A fitted model's guesses for possibly hypothetical materials (not first-principles results):

With ML-r2SCAN, we obtain for HoAl2HSe5 in P-1 an electronic permittivity by r2SCAN of 6.1.